Machine-learning estimates, not calculations

m-hafnia, Y-B pair (Y(Hf)–B(Hf))
functional: estimated HSE06
binding energy of the complex for neutral pair from neutral constituents (positive = bound): 1.6 eV

3C-silicon carbide (F-43m), migration of the N(Si)–V(Si) pair, q = 0
functional: ML-predicted r2SCAN
migration barrier: 6.23 eV

α-Al2O3 (R-3c), Sn on Al's site next to Zn on Al's site
functional: ML-predicted HSE06
binding energy of the complex for neutral pair from neutral constituents (positive = bound): 5.56 eV